Predictions of a model fitted to DFT for known or invented materials (not calculations)

Ge2ZnSiTe2Se2(10-3) surface [P-1], from the bulk band edges by ML-r2SCAN -> ionization energy 5.0 eV
Th2O3Te(103) surface [P4/nmm], from the bulk band edges by ML-r2SCAN -> ionization energy 4.2 eV
K4Nd6SiN9O4(110) surface [P-1], from the bulk band edges by ML-r2SCAN (remark: 4f levels left out) -> ionization energy 2.3 eV
SrNa2MgV2O8 [P-3], (01-11) surface, from the bulk band edges by ML-HSE06 -> ionization energy 7.3 eV
MgMoSe4(010) surface [P-1], from the bulk band edges by ML-HSE06 -> ionization energy 6.0 eV
Ca3In3SbSi2O14(10-10) surface [P321], from the bulk band edges by ML-HSE06 -> ionization energy 8.6 eV
β-potassium chromate(VI), (100) face, from the bulk band edges by ML-r2SCAN -> ionization energy 6.1 eV
germanium monosulfide(11-20) surface [R3m], from the bulk band edges by ML-HSE06 -> ionization energy 5.0 eV
K2LiMnO4(110) surface [C2/m], from the bulk band edges by ML-r2SCAN -> ionization energy 3.7 eV
K3La2AcSe6(100) surface [C2/m], from the bulk band edges by ML-HSE06 -> ionization energy 5.2 eV
CsBI4(101) surface [Pnma], from the bulk band edges by ML-HSE06 -> ionization energy 6.4 eV
CaY4S7(001) surface [Cm], from the bulk band edges by ML-r2SCAN -> ionization energy 5.1 eV